LaGe on AlN(000-1) by ML-r2SCAN with HSE06 band edges (remark: this method failed a lab check) → Schottky barrier height for electrons 2.83 eV
ZrCr2 on a Si(111) substrate, with interfacial B by ML-r2SCAN with HSE06 band edges (remark: this method failed a lab check) → Schottky barrier height for electrons 0.36 eV
TaMoN on GaN(10-10) by ML-r2SCAN with HSE06 band edges (remark: this method failed a lab check) → Schottky barrier height for electrons 0.66 eV
ZrNi on a F-terminated diamond(110) substrate by ML-r2SCAN with HSE06 band edges (remark: this method failed a lab check) → Schottky barrier height for electrons 0.78 eV
HfMo2 on an α-Ga2O3(11-20) substrate by ML-r2SCAN with HSE06 band edges (remark: this method failed a lab check) → Schottky barrier height for electrons 0.43 eV
Zr3Cu4Si2 on a β-Ga2O3(100) substrate by ML-r2SCAN with HSE06 band edges (remark: this method failed a lab check) → Schottky barrier height for electrons 0.14 eV
ScAg4 on SiGe(001) by ML-r2SCAN with HSE06 band edges (remark: this method failed a lab check) → Schottky barrier height for electrons 0.35 eV
IrSi on a N-terminated diamond(100) substrate by ML-r2SCAN with HSE06 band edges (remark: this method failed a lab check) → Schottky barrier height for electrons 3.27 eV
NbIr3 on an O-terminated diamond(100) substrate by ML-r2SCAN with HSE06 band edges (remark: this method failed a lab check) → Schottky barrier height for electrons 3.48 eV
Hf4CuSi4 on a Si(100) substrate, with interfacial S by ML-r2SCAN with HSE06 band edges (remark: this method failed a lab check) → Schottky barrier height for electrons 0.30 eV
BaSi on an AlP(110) substrate by ML-r2SCAN with HSE06 band edges (remark: this method failed a lab check) → Schottky barrier height for electrons 0.61 eV
Re on Si(110), with segregated Zn by ML-r2SCAN with HSE06 band edges (remark: this method failed a lab check) → Schottky barrier height for electrons 0.51 eV
ScCu on Si(110) by ML-r2SCAN with HSE06 band edges (remark: this method failed a lab check) → Schottky barrier height for electrons 0.27 eV
Pt3In on an AlGaSb2(001) substrate by ML-r2SCAN with HSE06 band edges (remark: this method failed a lab check) → Schottky barrier height for electrons 0.51 eV
MoN on a Si(100) substrate, with interfacial Er by ML-r2SCAN with HSE06 band edges (remark: this method failed a lab check; 4f levels left out) → Schottky barrier height for electrons 0.32 eV
Ti2Cu3 on a ZnO(0001) substrate by ML-r2SCAN with HSE06 band edges (remark: this method failed a lab check) → Schottky barrier height for electrons -0.70 eV
HfSn on GaAs(110) by ML-r2SCAN with HSE06 band edges (remark: this method failed a lab check) → Schottky barrier height for electrons 0.50 eV
ZrCu5 on a GaAs(100) substrate by ML-r2SCAN with HSE06 band edges (remark: this method failed a lab check) → Schottky barrier height for electrons 0.47 eV
ZrPt3 on a ZnO(000-1) substrate by ML-r2SCAN with HSE06 band edges (remark: this method failed a lab check) → Schottky barrier height for electrons 0.50 eV
Er5Ga3 on an AlGaSb2(110) substrate by ML-r2SCAN with HSE06 band edges (remark: this method failed a lab check; 4f levels left out) → Schottky barrier height for electrons 0.26 eV
TaB on GaSb(110) by ML-r2SCAN with HSE06 band edges (remark: this method failed a lab check) → Schottky barrier height for electrons 0.26 eV
ZrRu2 on H-terminated diamond(111) by ML-r2SCAN with HSE06 band edges (remark: this method failed a lab check) → Schottky barrier height for electrons 3.73 eV
Ti2Pd on a BeTe(001) substrate by ML-r2SCAN with HSE06 band edges (remark: this method failed a lab check) → Schottky barrier height for electrons 1.73 eV
HfRh3 on a Si(100) substrate by ML-r2SCAN with HSE06 band edges (remark: this method failed a lab check) → Schottky barrier height for electrons 0.56 eV